Surrogate-model predictions

With ML-r2SCAN+rVV10, we obtain for PdCu3(110)/Ni3Se2(01-12) an interface separation energy of 1.89 J/m^2.

With ML-r2SCAN+rVV10, we obtain for MgAu(100)/NbO(100) an interface separation energy of 2.7 J/m^2.

With ML-r2SCAN+rVV10, we obtain for Re(0001) on CaO(001) (rock salt structure) (remark: this method failed a lab check: a work of adhesion's change between two substrates) a work of interfacial separation per unit area of 1.07 J/m^2.

With ML-r2SCAN+rVV10, we obtain for Cu2GeTe3(101)/tetragonal HfO2(101) (remark: this method failed a lab check: work of separation) an interface separation energy of 0.8 J/m^2.

With ML-r2SCAN+rVV10, we obtain for Hf2S(0001)/SrCl2(111) (remark: this method failed a lab check: work of separation) an interface separation energy of 0.71 J/m^2.

With ML-r2SCAN+rVV10, we obtain for MoSi2(001)/MnAl(001) an interface separation energy of 3.85 J/m^2.

With ML-r2SCAN+rVV10, we obtain for Mo(100)/SrNb4O6(001) an interface separation energy of 2.29 J/m^2.

Calculations on Ti(0001) on BaF2(110) (fluorite structure) with ML-r2SCAN+rVV10 (remark: this method failed a lab check: a work of adhesion's change between two substrates) yield a work of interfacial separation per unit area of 0.91 J/m^2.

Calculations on Cd(0001) on top of TiO2-terminated SrTiO3(001) with ML-r2SCAN+rVV10 (remark: this method failed a lab check: a work of adhesion's change between two substrates) yield a work of interfacial separation per unit area of 0.69 J/m^2.

Calculations on Pd7Se4(010)/tetragonal ZrO2(100) with ML-r2SCAN+rVV10 (remark: this method failed a lab check: work of separation) yield an interface separation energy of 1.32 J/m^2.

With ML-r2SCAN+rVV10, we obtain for Nb3Pt(111)/SrZn2As2(0001) (remark: this method failed a lab check: work of separation) an interface separation energy of 2.86 J/m^2.

Calculations on R-3m Bi(0001) on P-3m1 HfSe2(0001) with ML-r2SCAN+rVV10 (remark: this method failed a lab check: work of separation) yield an interface separation energy of 0.35 J/m^2.

Calculations on Os(0001) on top of ZrC(001) with ML-r2SCAN+rVV10 (remark: this method has passed no lab check, and failed one on pairs that react) yield a work of interfacial separation per unit area of 3.41 J/m^2.

With ML-r2SCAN+rVV10, we obtain for Pd2Si(11-21)/Hf3Si2(110) an interface separation energy of 3.88 J/m^2.

With ML-r2SCAN+rVV10, we obtain for Fm-3m Li2Te(110) on C2/c BiO2(11-1) an interface separation energy of 1.07 J/m^2.

Calculations on RhSi(110)/AgScO2(01-12) with ML-r2SCAN+rVV10 (remark: this method failed a lab check: work of separation) yield an interface separation energy of 1.52 J/m^2.

With ML-r2SCAN+rVV10, we obtain for Ni3Sn4(001)/CaZrO3(010) (remark: this method failed a lab check: work of separation) an interface separation energy of 1.04 J/m^2.

With ML-r2SCAN+rVV10, we obtain for SrSi6N8(010)/RbDyS2(0001) an interface separation energy of 0.27 J/m^2.

With ML-r2SCAN+rVV10, we obtain for Y2C3(100)/KMnF3(100) (remark: this method failed a lab check: work of separation) an interface separation energy of 2.13 J/m^2.

With ML-r2SCAN+rVV10, we obtain for YCo5(11-21)/ScAuSn(110) (remark: this method failed a lab check: work of separation) an interface separation energy of 3.04 J/m^2.

With ML-r2SCAN+rVV10, we obtain for TaIr3(100)/Si(111) (remark: this method failed a lab check: work of separation) an interface separation energy of 4.52 J/m^2.

Calculations on Mo2C(010)/MgAu(111) with ML-r2SCAN+rVV10 yield an interface separation energy of 2.8 J/m^2.

Calculations on Mg(10-11)/PdCoO2(0001) with ML-r2SCAN+rVV10 yield an interface separation energy of 4.8 J/m^2.

With ML-r2SCAN+rVV10, we obtain for TiB2(10-12)/Al(100) an interface separation energy of 3.14 J/m^2.